Estimates, from a fitted model

For each compound: ML-estimated room-temperature thermal conductivity [W/(m K)]; ML-estimated compression modulus [GPa]
Ga4As4Si3O16: 2.7, 54
Ba2Cu2Sb2O: 1.4, 55
K3AlTe3: 0.78, 15.1
KGd(TeO4)2: 2.8, 76
NbAgN2: 7.4, 167
GeNiSn: 43, 111
Hf3Ni3N4 (I-43d, No. 220): 7.1, 241
Sr4ErB3O10 (Cm, No. 8): 1.6, 84
EuCo3: 11, 99
AlCrPt: 14, 160
CdSc2GeS6: 2.0, 55
Li3LaC3O9: 2.1, 66
Ba3Sr2Be6ZnP8: 2.0, 61
LiSm2HO3: 2.4, 103
LuAuSb: 2.1, 84
Y1.3Sm0.7O3: 5.2, 144
CeOBiSe2: 0.8, 71
Eu5Al2P6: 2.0, 59
CuSbSF2: 1.0, 43.9
LiBiSeO: 1.1, 61
PCl5: 1.2, 7.5
Pr0.2La0.8B5.87: 80, 172
Al2CdSnTe5: 0.78, 27.7
Cu3Cr2O9: 2.6, 47.5
MnZn4Te5: 3.9, 45.4
La3Ti2BiS2O8: 1.6, 103
RbInTe2: 0.9, 17.4
CuSnO3: 7.2, 90
KAg2: 57, 35.8
YAgGe: 2.4, 93
ZrTaSb: 15, 132
Y3Co5O12: 7.7, 190